Estimates, from a fitted model

Columns: ML-estimated specific electrical resistance [μΩ cm]; ML-estimated bulk modulus [gigapascals]; ML-estimated CTE [ppm/K]; ML-estimated average volume per atom [Å³]
Na0.3Al0.98Si1.7Ga0.014, 77, 72, 11, 19.40
B2CTmZn2 (I4/mmm, no. 139), 58, 140, 9, 11.89
NdScSe, 130, 68, 13, 24.6
Hf4IRh2, 210, 110, 10, 20.6
Li3Se14V5, 300, 40, 18, 20.2
ScNi2C2, 41, 190, 10, 10.60
Mn2P2Pd (Cmmm, no. 65), 110, 110, 14, 13.98
Gd3Pt, 200, 55, 13, 27.6